However they are worded, all statements below give machine-learned estimates of the named method's results, not calculations or measurements. Some random noise has been added.

Here the binding energy of the complex for neutral defects (positive = bound) for a beryllium–titanium defect pair (Be$_{Zn}$–Ti$_{i}$) in wurtzite zinc oxide is given by ML-HSE06 as 1.1 eV.
The ML-HSE06 binding energy E$_b$ for neutral defects (energy released on pairing) for a Bi–Co defect pair (Bi$_{\mathrm{Si}}$–Co$_{\mathrm{i}}$) in zinc-blende Si$_{0.5}$Ge$_{0.5}$ (chemically ordered alloy) is 0.4 eV.
The ML-r²SCAN number for the bulk-to-interface transfer energy (dopant energy at the best interface site minus that in the semiconductor) of the Sn_Ge substitutional defect at the plane of contact between TiCu2Al (relaxed from COD 1541231) and Ge(111) (remark: an idealized interface) is -0.4 eV.
The ML-HSE06 result for the binding energy of the complex (energy cost of separating the pair) for neutral defects of Sb$_{S}$-Pd$_{i}$ in cubic zinc(II) sulfide is 2.5 eV.
Note that the ML-r²SCAN interfacial segregation energy (energy at the preferred interface site, taking the semiconductor interior as zero) for the vanadium interstitial at the interface that Ge(001) forms with Zn (remark: an idealized interface) is -2.36 eV.
When TiN(001) bonded to V2C(110) with Mg at 13.7 atoms per nm² in between (remark: not checked against measurements) is treated with ML-r²SCAN, the work of separation (relaxed separated slabs minus the joined interface, per unit area, with the impurity on its preferred side) is about 1.1 J m-2.
For the Ni_i defect at the interface of Si(001) with an overlayer of Cr3Si (remark: an idealized interface), we find the ML-r²SCAN energy of segregation (dopant at the optimal interface site minus dopant in the semiconductor) to be about -2.1 eV.
As for the CuPd(110)/bixbyite-type In2O3(110) stack with 4.1 Cl atoms per square nanometre between the layers (remark: this method failed a lab check: a work of adhesion's change between two substrates), the work of separation (relaxed separated slabs minus the joined interface, per unit area, with the impurity on its preferred side) with ML-r²SCAN+rVV10 comes out at 0.5 J m-2.
The short answer is that the ML-r²SCAN segregation energy (final minus initial energy as the dopant leaves the semiconductor interior for the best interface site) for RhSi on Si(001) with substitutional In at the interface (remark: an idealized interface) is -1.8 eV.
ML-HSE06 pair binding energy (neutral charge states, negative if unbound) for the nearest-neighbour configuration of the Se-on-S substitution and the As_S substitutional defect in ML WS2: 1.0 eV.
Modelling an interstitial Al atom at the ScPd3/Si(111) interface (remark: an idealized interface) with ML-r²SCAN, one finds that the best-site segregation energy (interface minus semiconductor interior) is -3.99 eV.
Note on the Sn(100)-on-Mo2N(100) interface carrying B at 7.9 atoms per nm² (remark: not checked against measurements): relaxed interfacial work of separation with ML-r²SCAN is 1.2 J m-2.
